Machine-learning estimates for real and hypothetical materials (not first-principles results)

At the ML-r²SCAN level, Nd2Sn2O7 (neodymium stannate) (space group Fd-3m) shows a first-moment Debye temperature of 646 K.
According to ML-r2SCAN+rVV10, LiInTe2 (lithium indium telluride) (space group I-42d) has a first-moment Debye temperature of 289 K.
At the ML-r²SCAN level, Ag2MgS3SnTe (space group Cm) shows a first-moment Debye temperature of 316 K.
According to ML-r²SCAN, the palladium iron oxide PdFeO3 (space group R3c) has a first-moment Debye temperature of 664 K.
According to ML-r²SCAN, Sr(NO3)2 (space group P1) has a first-moment Debye temperature of 1048 K.
At the ML-r2SCAN+U level, Fe3O18P4Rh2Zn (space group C2/c) shows a first-moment Debye temperature of 896 K.
At the ML-r²SCAN level, the lithium neodymium tantalum oxide LiNd2TaO6 (space group C2/c) shows a first-moment Debye temperature of 638 K.
According to ML-r2SCAN+rVV10, CaF4Sb2Se2 (space group I4/mmm) has a first-moment Debye temperature of 357 K.
At the ML-r²SCAN level, the cadmium lead oxide CdPb3O4 (space group P3m1) shows a first-moment Debye temperature of 419 K.
At the ML-r2SCAN+rVV10 level, AgC2N2H4S (space group P-1) shows a first-moment Debye temperature of 1917 K.
At the ML-r2SCAN+U level, Mn2O6PbSb (space group R3) shows a first-moment Debye temperature of 602 K.
At the ML-r²SCAN level, the strontium calcium aluminum nitride Sr2CaAl2N4 (space group C2/m) shows a first-moment Debye temperature of 680 K.
According to ML-r²SCAN, Cs2Rb2BeCdO4 (space group P1) has a first-moment Debye temperature of 470 K.
At the ML-r²SCAN level, the niobium selenide Nb3Se4 (space group P6_3/m) shows a first-moment Debye temperature of 343 K.
According to ML-r2SCAN+U, F16La16Ni7O24V (space group P-1) has a first-moment Debye temperature of 513 K.
According to ML-r2SCAN+U, α-potassium yttrium tungstate has a first-moment Debye temperature of 708 K.